formula, symmetry, functional, Curie-Weiss temperature θ_CW [K]
As1 Cr4 O15 Sr1 V2, "P-3m1, no. 164", ML-r2SCAN, 204